Rough figures, taken from calculations and perturbed at random.

The approximate r2SCAN number for the migration barrier (in all three dimensions) of diffusion of the In(Ta)-V(Ta) complex in Ta (Im-3m, bcc) is 1.4 eV.
Our approximate r2SCAN (VASP, unrelaxed, k points: 4) estimate of the shift of the electron barrier for sample 26 of silicon contacted by amorphous Ti0.50Si0.50 with the Si atom at site 2 of plane 2 (adjacent to 1 Ti and 4 Si) replaced by B is about 0.19 eV.
Note on the (La(Hf) + S(O)) complex in m-HfO2 (remark: a level of La_Hf–S_O may be missing): transition level above valence band (+1/-1) with approximate r2SCAN is about 1.3 eV.
The table lists the approximate HSE06 migration barrier (in all three dimensions) for gold diffusing interstitially in Sc2O3 (Ia-3, bixbyite, 1- charge state) (remark: In r2SCAN a form with the displaced host atom further from the guest, or the host further rearranged, lies up to 0.8 eV below the lowest compact form) as 1.66 eV.
The approximate r2SCAN value of the free energy of segregation to grain boundaries for Ag with Mn in solid solution (450 K) is about -0.1 eV.
The approximate HSE06 result for the partition energy (inside Si0.5Ge0.5 less inside Ge) of Sb_Ge or Sb_Si at the Si0.5Ge0.5/Ge(001) heterointerface (1.55×10¹⁴ per cm²) (remark: the alloy is an ordered stand-in) is -0.16 eV.
Method: approximate r2SCAN; property: migration barrier (in all three dimensions); structure: ruthenium diffusing interstitially in InP (F-43m, zinc-blende, 1+ charge state, unpaired electrons: 3) (remark: The search reached its limit of time before it had tried every likely hop, so a lower path is likelier than usual); value: about 0.65 eV.
With approximate PBE0, the binding energy (positive if they attract) (Zr_Y(+1) + v_O(+1) → Zr_Y–v_O(+2)) for the (Zr(Y) + V(O)) complex in cubic Y2O3 (Ia-3) is about 0.05 eV.
